A machine-learned model estimated all of the following values to approximate the stated functional; they are not calculations or measurements. Some random noise has been added.

In the ML-estimated HSE06 hybrid DFT description of the Mo_Si-Ta_Si associate in diamond cubic Si, the binding energy of the complex (neutral defects, positive means attraction) is about 2.88 eV.
The ML-estimated r2SCAN meta-GGA prediction for the relaxed work of separation (cost per unit area of detaching the film, with the impurity on the more favourable face) of TiN (001)/WSi2 (001) with 4.9 atoms of nitrogen per square nanometre between film and substrate (remark: not checked against measurements) is 1.07 J m⁻².
Note on TiN (001) in contact with Ru-ended RuSi (111) across an interface containing chromium at 0.33 monolayer coverage (remark: not checked against measurements): interfacial work of separation (both surfaces relaxed, impurity retained by the one that binds it more strongly) with ML-estimated r2SCAN meta-GGA is 2.59 J m⁻².
In this work, the association energy for neutral defects (positive = bound) for a zinc–chlorine defect pair (Zn_i–Cl_i) in 2H-MoS2 at the ML-estimated HSE06 hybrid DFT level is 1.2 eV.
Note that the ML-estimated HSE06 hybrid DFT binding energy (neutral defects, positive = bound) for Mg on B's site next to P on N's site in BN (F-43m) is 0.0 eV.
For a system consisting of an interface holding carbon at 2.1 atoms per nm² between Al3Sc (111) and TiSi (001) (remark: not checked against measurements), the ML-estimated r2SCAN meta-GGA relaxed adhesion energy (work per area to split the interface, minimized over which surface keeps the impurity) is 2.08 J m⁻².
At the ML-estimated HSE06 hybrid DFT level, the binding energy (positive if they attract) (between neutral defects) for a pair made of a chlorine substitutional on fluorine and interstitial vanadium in CaF₂ (Fm3̄m) is -0.28 eV.
With the ML-estimated HSE06 hybrid DFT functional, the binding energy (positive if they attract) (between neutral defects) for the Re-Mg pair (Re_Si–Mg_Si) in sinoite (Si2N2O) works out to 2.6 eV.
In the ML-estimated r2SCAN meta-GGA description of an extra nickel atom between lattice sites at the interface that Ge (001) forms with Mo3Ge (A15) (remark: an idealized interface), the dopant segregation energy (positive if the dopant prefers the semiconductor interior to every interface site) is -2.4 eV.
The table lists the ML-estimated HSE06 hybrid DFT binding energy (positive if they attract) (between neutral defects) for the (O(As)–V(Al)) defect complex in zinc-blende AlAs (F-43m, cubic) as about 3.2 eV.
With exchange and correlation described by ML-estimated r²SCAN+rVV10, the relaxed separation work for K (110) on TiSi (001) with 9.9 atoms of silicon per square nanometre trapped beneath the film (remark: this method has passed no lab check, and failed one on pairs that react) is 1.2 J m⁻².
ML-estimated HSE06 hybrid DFT predicts the incremental binding energy (separate cluster and interstitial minus the combined complex, all neutral) for the Be3V cluster in Ge after capturing the platinum interstitial to be 3.8 eV.
